Learned estimates of DFT results for possibly hypothetical materials (not first-principles results).

Compound, Space group, System, Method, Remark, Result
BiAg5Ga3Te10, Pm, -, ML-r2SCAN+rVV10, -, electronic DOS g(EF) 0.292 per eV per atom
AuGeAs, Pmmm, -, ML-r2SCAN+rVV10, -, vl 3.77 km s⁻¹
NaCl (110) (rock salt structure) covered by W (110), -, -, ML-r2SCAN+rVV10, -, interface spacing 2.55 Å
"interface of In0.3125Al0.6875As0.5625P0.4375 with GaAs1−xPx (x = 0.875), coherently strained to (001)-oriented In0.375Al0.625As", -, -, ML-HSE06+SOC, -, predicted band gap of GaAs0.125P0.875 0.89 eV
Sn7Ag9GaSe6O14, Fd-3m, -, ML-r²SCAN, -, polaron mass for holes 2.89 m_e
Mn2V4FeGe2, P63/mmc, -, ML-r²SCAN, -, magnetization 0.344 T
CuCo2FeAl4, P2/m, -, ML-r²SCAN, -, absorptive part ε2 of the complex permittivity for 633 nm light 17.5
Ge5O25Ta6, R-3, -, ML-r2SCAN+rVV10, -, elastic modulus (E) 171 GPa
Au5ZrAc3Sr3, Cmmm, -, ML-r²SCAN, -, LSPR quality factor −ε′/ε″ (λ = 633 nm) 0.52
C16H14N4O3S, P-1, -, ML-r2SCAN+U shifted to the HSE06 gap, -, n(0) 1.86
GeCr2O8, C2/m, -, ML-r2SCAN+rVV10, -, predicted Eg^dir 2.17 eV
Mg2OSe, Cmcm, -, ML-r2SCAN+rVV10 and r2SCAN, -, hole-polaron binding energy Eb 132 meV
silicon diselenide, I-42d, "Cl on the Se site, at the allowed chemical potentials that minimize its formation energy", ML-r2SCAN with HSE06 band edges, further charges may be stable, defect formation energy at the valence band maximum (q = -1) 3.73 eV
RbAuO4H4, Amm2, -, ML-HSE, -, αel 10.6 Å³ per formula unit
Cu2TeS3(010) slab, Cmc21, -, ML-r2SCAN+rVV10, -, offset of occupied surface levels above the VB edge 0.142 eV
SrRb2O2, I41/amd, "neutral O vacancy, O-rich", ML-r²SCAN, -, ΔM_net 0.00 μB